Estimates for ideal, clean interfaces

compound & functional & remark & work of separation [J/m²] \\
\hline
Nb3Al2C(110) with a Nb5Ge3(110) overlayer & ML-estimated r2SCAN+rVV10 & - & 4.17 \\
RuAl(110) coating on K-terminated cubic perovskite-structured KMgF3(001) & ML-estimated r2SCAN+rVV10 & this method failed a lab check: a work of adhesion's change between two substrates & 0.25 \\
KYS2(10-14) with a TiRe(110) overlayer & ML-estimated r2SCAN+rVV10 & this method failed a lab check: work of separation & 1.49 \\
HoNiSb(110) with a Pd16S7(110) overlayer & ML-estimated r2SCAN+rVV10 & this method failed a lab check: work of separation & 2.77 \\
CoAl(110) coating on ZrO2(001) (baddeleyite type) & ML-estimated r2SCAN+rVV10 & this method failed a lab check: a work of adhesion's change between two substrates & 1.58 \\
As2Te3(100) with a Nb(100) overlayer & ML-estimated r2SCAN+rVV10 & this method failed a lab check: work of separation & 3.59 \\
SnF4(001) with a NiMnSb(110) overlayer & ML-estimated r2SCAN+rVV10 & this method failed a lab check: work of separation & 1.03 \\
FeNi(101) with a TiB2(10-12) overlayer & ML-estimated r2SCAN+rVV10 & - & 4.39 \\
NbIr(101) with a Mn5Ge3(10-10) overlayer & ML-estimated r2SCAN+rVV10 & - & 3.46 \\
I4/mmm NbPd3(112) on Fm-3m YB12(110) & ML-estimated r2SCAN+rVV10 & - & 3.94 \\
AgIn5Se8(001) with a KZnF3(110) overlayer & ML-estimated r2SCAN+rVV10 & - & 0.28 \\
MgO2H2(0001) with a Pt2Ge3(100) overlayer & ML-estimated r2SCAN+rVV10 & this method failed a lab check: work of separation & 0.42 \\